AlGaN2(100) (Pmc2_1) [wurtzite (11-20)]/AgScO2(0001) (R-3m) interface
functional: ML-r²SCAN+rVV10
remark: this method failed a lab check
work of separation: 1.5 J/m²

olivine-type MgAl2S4, Fe incorporated on the Mg sublattice (Fe_Mg)
functional: ML-r²SCAN with HSE06 band edges
remark: further charges may be stable
transition level above valence band (+1/0): 1.3 eV